Values estimated by a neural network for materials that may not exist:

Calculations on BaLiSc3Zn4O6 in R3m, #160 with ML-r²SCAN yield a density of 5.03 g/cm3.
Calculations on a Br-for-O substitution in monazite-type bismuth arsenate (in the growth that favours it most) with ML-r2SCAN with HSE06 band edges (remark: further charges may be stable) yield a defect formation energy of the -1 charge state for E_F at the valence band edge of 5.38 eV.
With ML-r²SCAN, we obtain for Ba16Mg11Al2Ga4 in C2/m a θ_Debye of 179 K.
Calculations on La3ZnAlS7(10-10) surface in P63, #173 (from the bulk band edges) with ML-HSE yield an E_vac − E_CBM of 2.80 eV.